ML-r2SCAN+rVV10 predicts that IrTe6Br3 in R-3c has an inverse volume compressibility of 21 GPa.